Task: estimate the ML-r2SCAN+rVV10 result for bilayer InAs2S7 (remark: this method failed a lab check).
Answer: ideal work of separation 0.249 J m⁻²

Task: estimate the ML-r2SCAN result for the (10-1) surface of Pu5Pt8O3 [C2/c].
Answer: work function 3.64 eV

Q: What does an ML model of the study of adsorption in HSE06 (starting from r2SCAN's structures) give for a (0001)-oriented HgAl2Ge2 surface [P-3m1, trigonal]?
A: The energy of hydrogen adsorption with the Heyd–Scuseria–Ernzerhof (HSE06) functional is 0.40 eV.

Q: What does ML-r2SCAN give for the (10-10) surface of Ca3Mg3AgIrRh [P-62m]?
A: The surface formation energy is 0.83 J m⁻².